Estimates for ideal, clean interfaces

{"compound": "A15 W (111)/PtTe (0001) interface", "method": "estimated r2SCAN+rVV10", "work of separation [J m-2]": 2.96}
{"compound": "TaNi3 (100)/NbB (010) interface", "method": "estimated r2SCAN+rVV10", "work of separation [J m-2]": 4.67}
{"compound": "P42/nmc HfO2(001) on I-42d AgInSe2(110)", "method": "estimated r2SCAN+rVV10", "work of separation [J m-2]": 0.53}
{"compound": "TaSb2 (10-1)/In (110) interface", "method": "estimated r2SCAN+rVV10", "work of separation [J m-2]": 0.99}
{"compound": "Ba2ZnSb2 (110)/CuInO2 (01-12) interface", "method": "estimated r2SCAN+rVV10", "work of separation [J m-2]": 0.68}
{"compound": "HfSiS (001)/NaCl (100) interface", "method": "estimated r2SCAN+rVV10", "remark": "this method failed a lab check: work of separation", "work of separation [J m-2]": 0.23}
{"compound": "TaB (001)/Hf2Ge (101) interface", "method": "estimated r2SCAN+rVV10", "work of separation [J m-2]": 4.33}
{"compound": "P6/mmm VB2(10-12) on P-6m2 NbN(10-12)", "method": "estimated r2SCAN+rVV10", "work of separation [J m-2]": 6.61}
{"compound": "NaF (100)/Rb2SnCl6 (100) interface", "method": "estimated r2SCAN+rVV10", "work of separation [J m-2]": 0.17}
{"compound": "YbIn (110)/hexagonal BN (0001) interface", "method": "estimated r2SCAN+rVV10", "remark": "this method failed a lab check: work of separation", "work of separation [J m-2]": 0.55}
{"compound": "V5Si3 (101)/Al (110) interface", "method": "estimated r2SCAN+rVV10", "work of separation [J m-2]": 3.3}
{"compound": "SrTl (111)/SiS2 (100) interface", "method": "estimated r2SCAN+rVV10", "remark": "this method failed a lab check: work of separation", "work of separation [J m-2]": 0.39}
{"compound": "Hf2S (0001)/NbSb2 (10-1) interface", "method": "estimated r2SCAN+rVV10", "work of separation [J m-2]": 2.67}
{"compound": "PrOI (001)/RuSe2 (100) interface", "method": "estimated r2SCAN+rVV10", "work of separation [J m-2]": 0.56}
{"compound": "La2Zr2O7 (110)/Sr3P2O8 (01-12) interface", "method": "estimated r2SCAN+rVV10", "work of separation [J m-2]": 1.04}
{"compound": "Tl (10-10)/ZrGe (010) interface", "method": "estimated r2SCAN+rVV10", "work of separation [J m-2]": 1.37}